1. plutonium sesquioxide (Pu2O3) (P2_1/c), neutral plutonium monovacancy (VPu), at the Pu-rich extreme: ML-r2SCAN meta-GGA E_form 4.27 eV